Properties predicted by machine learning for possibly hypothetical materials (not calculations).

Crystal; Space group; Theory; Remark; Result
AgAuBr6; P312; ML-r²SCAN; -; hole effective mass m_h* 1.82 m_0
non-crystalline SiO2–In2O3–WO3 (60.1 mol% SiO2, 22.7 mol% In2O3, 17.2 mol% WO3); -; ML-r²SCAN+rVV10; a learned potential made the glass; mass density ρ_m 4.53 g cm⁻³
Pnma CaZrO3(010) on I-42m Ag2ZnSnS4(001); -; ML-r²SCAN+rVV10 with HSE06 band edges; -; hole barrier from CaZrO3 into Ag2ZnSnS4 -1.46 eV
BaO8TeZr2; Pna21; ML-HSE06; -; estimated VBM–CBM gap 4.60 eV